# Estimates from a network trained on simulations for real and hypothetical materials (not calculations)

| formula | space group | method | reflectance (650 nm) [%] |
|---|---|---|---|
| La2B10IrOs2Ru7 | Amm2 | ML-DFT (r2SCAN) | 47.6 |
| Au5Ba2Rh6Si4Zn6 | #123 | ML-DFT (r2SCAN) | 56.4 |
| Nd2Sc3Ag9As7 | P-6 | ML-DFT (r2SCAN) | 46.9 |
| La2Au4Zn5 | I-43m | ML-DFT (r2SCAN) | 60.1 |
| Au3Bi4PdSr2 | #115 | ML-DFT (r2SCAN) | 50.5 |
| Ag9MgZn3 | #12 | ML-DFT (r2SCAN) | 87.0 |
| In3TaZr4 | #123 | ML-DFT (r2SCAN) | 54.2 |
| AgMg10Sc7Zn4 | #71 | ML-DFT (r2SCAN) | 62.9 |
| Ni2IrSe6 | C2/m | ML-r2SCAN+rVV10 | 56.0 |
| AlGaLaPtY | #123 | ML-DFT (r2SCAN) | 58.6 |
| Mn5Zn6Au | Immm | ML-DFT (r2SCAN) | 57.6 |
| U4Al3Si | Pmm2 | ML-DFT (r2SCAN) | 56.4 |
| VLaPd6 | Pmm2 | ML-DFT (r2SCAN) | 57.0 |
| Hf4ZnS5 | C2/m | ML-r2SCAN+rVV10 | 46.8 |
| AlSn3Sr | #107 | ML-DFT (r2SCAN) | 57.0 |
| Ti19Sn14Bi2Ru27 | C2/m | ML-DFT (r2SCAN) | 54.5 |
| AsCu2GeY2 | #187 | ML-DFT (r2SCAN) | 53.1 |
| AuNi3Sb | #15 | ML-DFT (r2SCAN) | 56.3 |
| La2Ni2PPd4 | #139 | ML-DFT (r2SCAN) | 49.2 |
| CaLa2InP | P4/mmm | ML-r2SCAN+rVV10 | 43.2 |
| Cr3Cu2 | P4/mbm | ML-DFT (r2SCAN) | 53.8 |
| AuMgTiZr | #99 | ML-DFT (r2SCAN) | 62.7 |
| Cr5Si | Pmc21 | ML-DFT (r2SCAN) | 55.9 |
| Au3Ca2Mn8 | #65 | ML-DFT (r2SCAN) | 52.2 |
| B4Co2Ga5W9 | #223 | ML-DFT (r2SCAN) | 58.6 |
| HfNiSi | #62 | ML-DFT (r2SCAN) | 52.9 |
| AgMnRhZn | #216 | ML-DFT (r2SCAN) | 58.4 |
| Ba3InLa2O9 | #164 | ML-DFT (r2SCAN) | 6.3 |
| Dy6RuSb2 | #189 | ML-DFT (r2SCAN) | 44.9 |
| Ga3Pt3Si4W6 | #190 | ML-DFT (r2SCAN) | 51.0 |
| MgYbZr | #41 | ML-DFT (r2SCAN) | 63.2 |
| Hg3Sc6Se2Te | #12 | ML-DFT (r2SCAN) | 46.8 |